Approximate values from a learned model for real and hypothetical materials (not calculations):

According to ML-RPBE, Sn<sub>2</sub>Ge<sub>6</sub>Te<sub>3</sub>WO<sub>16</sub>(2 1 0) surface (Pnc2, #30) has a ΔE_CH<sub>3</sub>* (RPBE) of 0.36 eV. At the ML-r2SCAN level, palladium monotelluride (P6<sub>3</sub>/mmc, #194) shows a bulk resistivity at room temperature of 28.2 μΩ-cm.